Estimates, from a fitted model

compound | ML-estimated thermal conductivity κ [W/m·K]
hexagonal Ni2ClO2 (P63/mmc, no. 194), 12
KGaS0.2Te1.8, 0.9
Ag12Sb4Ga13, 21
AlSb0.06As0.94 (F-43m), 33
Cd2Si, 7.4
AlP0.1As0.9, 28
Rb0.7InAg0.3Se2, 0.62
CuCo0.2Sn1.8S4, 1.3
TaNa4F9, 1.4
Gd2.9Pb0.1Sb5O12, 1.7
MgIn2Te4, 1.4
SnCd2, 38
Ga3GdCa4O10, 2.5
Mn5AsPd2, 6.4
TbScTe3, 1.0
Co2S3, 7.7
Ag0.19Te0.81, 6.8
Ag2Ga2As3, 2.2
SrRbCl3, 1.3
PdDySb, 2.4
Cr3Rb3TeSe8, 0.67
CeSbClO4, 3.5
MgCaTe2, 2.3
RuY4AgGa2Sc3, 2.3
GeSn3Sr8 (Fm-3m), 0.66
Ba3Ta2Cd0.826Co0.174O9, 2.1
VTa3Se6, 2.0
ZnK2GeTe4, 0.80
Hf3O3P2, 4.9
Gd2.95Fe5Pb0.05O12, 4.3
SnO1.92Se0.08, 39
Pb2Bi2Rb3I10Cl3, 0.26